Values estimated by a neural network for real and hypothetical materials:

compound  symmetry  method  shear modulus G [GPa]
C2 Hf1 Te2 Zr3  P3m1, trigonal  ML-DFT-r2SCAN  98